Estimated by a model fitted to DFT

ML-estimated r²SCAN+rVV10 gives Im-3m Nb(110) on P-62m TaN(10-10) a work of separation (WoS) of 5.1 J/m^2.
ML-estimated r²SCAN+rVV10 predicts that tetragonal Zr2Ni(110) covered by orthorhombic ZrSi2(010) has a work of separation (WoS) of 4.46 J/m^2.
ML-estimated r²SCAN+rVV10 gives Pm-3m HoTl(100) on R-3 BaSnF6(01-12) (remark: this method failed a lab check: work of separation) a work of separation (WoS) of 3.58 J/m^2.
ML-estimated r²SCAN+rVV10 predicts that cubic HfMo2(110) covered by cubic TiIr3(110) has a work of separation (WoS) of 6.47 J/m^2.
ML-estimated r²SCAN+rVV10 gives rhombohedral B(11-20) covered by hexagonal PtSn(10-10) (remark: this method failed a lab check: work of separation) a work of separation (WoS) of 2.12 J/m^2.
ML-estimated r²SCAN+rVV10 gives orthorhombic CuTe(001) covered by tetragonal Ti3Ge(101) a work of separation (WoS) of 1.85 J/m^2.
ML-estimated r²SCAN+rVV10 predicts that tetragonal TiAl(101) covered by hexagonal Pd2Si(0001) has a work of separation (WoS) of 3.37 J/m^2.
ML-estimated r²SCAN+rVV10 gives cubic MgO(100) covered by tetragonal LaCuOSe(100) a work of separation (WoS) of 0.68 J/m^2.
ML-estimated r²SCAN+rVV10 predicts that cubic InAs(100) covered by hexagonal SrCuAs(10-10) has a work of separation (WoS) of 1.23 J/m^2.
ML-estimated r²SCAN+rVV10 gives P63/mmc Zr(0001) on Fm-3m Ca(111) a work of separation (WoS) of 1.91 J/m^2.
ML-estimated r²SCAN+rVV10 predicts that trigonal MgI2(0001) covered by cubic PdAs2(111) (remark: this method failed a lab check: work of separation) has a work of separation (WoS) of 0.34 J/m^2.
ML-estimated r²SCAN+rVV10 predicts that cubic YMg(110) covered by tetragonal WSi2(110) has a work of separation (WoS) of 2.98 J/m^2.